Crystal & Symmetry & Functional & Elastic constant (C66) [GPa] \\
\hline
ONi2PdN & P4/mmm & ML-r2SCAN & 66.8 \\